Al0.75Ga0.25As/In0.6875Al0.3125P on GaAs(001) was studied in ML-HSE06 + SOC (remark: this method failed a lab check), where its E_c(In₀.₆₈₇₅Al₀.₃₁₂₅P) - E_c(Al₀.₇₅Ga₀.₂₅As) equals 0.01 eV. Within ML-HSE06 + SOC, CdS0.5625Te0.4375/In0.375Ga0.625As0.3125Sb0.6875 on In0.375Ga0.625Sb(001) (remark: this method failed a lab check) is found to have an E_c(In₀.₃₇₅Ga₀.₆₂₅As₀.₃₁₂₅Sb₀.₆₈₇₅) - E_c(CdS₀.₅₆₂₅Te₀.₄₃₇₅) of -0.21 eV.